According to ML-GW (G0W0 from r2SCAN), K2MgH4 in I4/mmm has an estimated min. direct gap of 6.25 eV.
At the ML-HSE06 level, ZnCO3 in No. 63 shows an estimated min. direct gap of 5.71 eV.
According to ML-HSE06, Mg2(SO4)3 in No. 15 has an estimated min. direct gap of 6.72 eV.
According to ML-r2SCAN, YAgMgO3 in P21/c has an estimated min. direct gap of 2.64 eV.
According to ML-r2SCAN+rVV10, AgCuHgS2 in Cmc21 has an estimated min. direct gap of 0.56 eV.
At the ML-r2SCAN level, La7P3O18 in No. 1 shows an estimated min. direct gap of 4.80 eV.
At the ML-r2SCAN+rVV10 level, Li6La2PaS2I13 in No. 5 shows an estimated min. direct gap of 1.81 eV.
At the ML-r2SCAN level, RbLu(PH4)4 in I41/a shows an estimated min. direct gap of 4.76 eV.
According to ML-r2SCAN+rVV10, P6H5ClN6 in Pc has an estimated min. direct gap of 3.80 eV.
According to ML-HSE06, Ba6Ca2P6S in Ibam has an estimated min. direct gap of 1.36 eV.
According to ML-HSEsol, Li2BeSnTe4 in No. 82 has an estimated min. direct gap of 2.08 eV.
At the ML-HSE06 level, Pt2GaSe5F in No. 11 shows an estimated min. direct gap of 1.37 eV.
At the ML-r2SCAN+rVV10 level, VH2Cl2 in No. 12 shows an estimated min. direct gap of 2.11 eV.
According to ML-r2SCAN+rVV10, Sr2Y7As3S17 in Imm2 has an estimated min. direct gap of 2.00 eV.
At the ML-HSE06 level, Nb3OICl6 in No. 156 shows an estimated min. direct gap of 1.62 eV.
According to ML-r2SCAN+rVV10, Ca4Cu2Te3S5 in P21212 has an estimated min. direct gap of 0.51 eV.
According to ML-r2SCAN, La2AuAs2O in No. 12 has an estimated min. direct gap of 0.31 eV.
At the ML-r2SCAN level, GdOsV2O8 in No. 119 shows an estimated min. direct gap of 0.42 eV.
According to ML-r2SCAN+U, Cr2Cd6Hg6S3F28 in No. 15 has an estimated min. direct gap of 1.50 eV.
According to ML-HSE06, Ca4Ga6O12Te in No. 217 has an estimated min. direct gap of 3.58 eV.
At the ML-HSE06 level, EuNaTiO4 in No. 57 shows an estimated min. direct gap of 3.14 eV.
According to ML-HSE06+D3, Y2Ga2Te3Se in No. 150 has an estimated min. direct gap of 1.31 eV.
At the ML-HSE06 level, Rb2ZnH4 in No. 62 shows an estimated min. direct gap of 5.36 eV.
At the ML-r2SCAN+rVV10 level, Cs2Rb3TlCl6 in No. 12 shows an estimated min. direct gap of 4.64 eV.